{"compound": "Hg6RbFr3S8", "space_group": "Cmcm", "method": "ML-r²SCAN+rVV10", "electron effective mass [m_e]": 0.30}
{"compound": "a-Al2O3 covered by crystalline OsPt, with 4.5 O/nm² at the interface", "method": "ML-r²SCAN", "remark": "a learned potential made the glass", "work of separation W_sep without relaxation [J m-2]": 1.54}
{"compound": "amorphous SiO2/HfO2 gate stack with 3.6×10¹⁴ cations/cm² in its 50% Ge–50% Zr oxide dipole layer", "method": "ML-r²SCAN", "remark": "a learned potential made the glass; this method failed a lab check; the HfO2 is largely crystalline", "ΔVt [V]": -0.083}
{"compound": "Hg0.5Zn0.5S0.3125Se0.6875/AlAsP (P fraction 0.25) interface, coherently strained to (110)-oriented InP", "method": "ML-HSE06 with spin–orbit coupling", "remark": "this method failed a lab check", "valence band lineup (Hg0.5Zn0.5S0.3125Se0.6875 measured from AlAs0.75P0.25) [eV]": -0.28}
{"compound": "AgLiY2O4", "space_group": "R3m", "method": "ML-HSE06", "remark": "without LO-TO splitting", "maximum zone-center phonon frequency (no LO-TO splitting) [cm-1]": 655}
{"compound": "Zr2MgSr4N6", "space_group": "P-4", "method": "an ML model of an optimally tuned hybrid with spin-orbit coupling", "estimated band gap [eV]": 3.01}
{"compound": "IrCaP", "space_group": "I41md", "method": "ML-r²SCAN", "average linear thermal expansion coefficient at 300 K [×10⁻⁶ K⁻¹]": 8.7}
{"compound": "Ac6Ca3Sr3P5N5", "space_group": "P-1", "method": "ML-GW (G0W0@r²SCAN)", "estimated band gap [eV]": 1.38}
{"compound": "BaZn3B2O6F2", "space_group": "P-3", "system": "chlorine at the fluorine position (Cl_F)", "method": "ML-r²SCAN with HSE06 band edges", "remark": "further charges may be stable", "(+1/0) charge transition level above the VBM [eV]": 0.83}
{"compound": "TiC(100)/SnO monolayer", "method": "ML-r²SCAN+rVV10", "ideal work of separation (unrelaxed) [J m-2]": 0.77}
{"compound": "Zr2N2O", "space_group": "P63/mmc", "system": "oxygen-on-nitrogen antisite (O_N), in the growth regime where the defect forms most readily", "method": "ML-r²SCAN with HSE06 band edges", "remark": "further charges may be stable", "formation energy ΔEf with the Fermi level at the center of the bandgap [eV]": -0.98}
{"compound": "Sn(100) on IrO2(100) (rutile structure)", "method": "ML-r²SCAN+rVV10", "remark": "this method failed a lab check", "interfacial cleavage energy [J m-2]": 2.37}